Values estimated by a neural network for real and hypothetical materials (not first-principles results):

## C18H15Cl3PBi (P-1, triclinic)
ML-hybrid DFT (HSE06) results
estimated E_gap: 3.9 eV

## Ba3Sr3As4P2 (P-62m, hexagonal)
ML-hybrid DFT (HSE06) results
estimated E_gap: 0.9 eV

## SrSm2CuO5 (Pnma)
ML-hybrid DFT (HSE06) results
remark: 4f levels left out
estimated E_gap: 3.8 eV

## CaYF7 (Pa-3, cubic)
ML-hybrid DFT (HSE06) results
estimated E_gap: 5.1 eV

## K5I4Cl (P3m1)
ML-hybrid DFT (HSE06) results
estimated E_gap: 4.7 eV

## Co(BrO4)2·6H2O (P-3m1, trigonal)
ML-hybrid DFT (HSE06) results
estimated E_gap: 4.0 eV

## Ca2ZrO3 (C2/m, monoclinic)
ML-hybrid DFT (HSE06) results
estimated E_gap: 0.1 eV

## FrBa2Ta2N5 (P-3m1)
ML-hybrid DFT (HSE06) results
estimated E_gap: 2.7 eV